Estimated by a model fitted to DFT

Calculations on a nearest-neighbor pair of substitutional N on the O sublattice and a N_O substitution in ferroelectric orthorhombic HfO2 with ML-HSE06 (remark: shallow levels aren't counted) yield a location of ε(+3/+2) above the valence band edge of 1.72 eV.
With estimated HSE06, we obtain for a nearest-neighbor pair of sodium replacing an aluminum atom and beryllium substituting for aluminum in corundum (Al2O3) (remark: shallow levels aren't counted) a +1/0 charge-state transition energy above the VBM of 0.89 eV.
Calculations on the +1 state of Cr atom at an interstitial site in C [Fd-3m] (diamond-cubic) with estimated r2SCAN yield a migration energy of 2.05 eV.
Calculations on a nearest-neighbor pair of substitutional niobium on the gallium sublattice and a carbon atom occupying an oxygen site in β-Ga2O3 with ML-predicted HSE06 yield a binding energy for C_O(0) + Nb_Ga(0) → C_O–Nb_Ga(0) of 1.51 eV.